ML estimates for materials that may not exist (not simulated directly):

1. MgAg deposited on AlN(000$\bar{1}$): ML-r²SCAN with HSE06 band edges (remark: this method failed a lab check) Schottky barrier to the conduction band 2.28 eV
2. TaPd$_3$ deposited on InAlAs$_2$(001): ML-r²SCAN with HSE06 band edges (remark: this method failed a lab check) Schottky barrier to the conduction band 0.63 eV
3. ErZn$_{12}$ deposited on 3C-SiC(100): ML-r²SCAN with HSE06 band edges (remark: this method failed a lab check; 4f levels left out) Schottky barrier to the conduction band 0.48 eV
4. CuS$_2$ deposited on ZnTe(110): ML-r²SCAN with HSE06 band edges (remark: this method failed a lab check) Schottky barrier to the conduction band 1.43 eV